Values estimated by a neural network for real and hypothetical materials (not simulated directly):

[ML-DFT-HSE06] RaLa2O4 (space group Cmcm): predicted smallest direct band-gap energy E_g,dir = 4.11 eV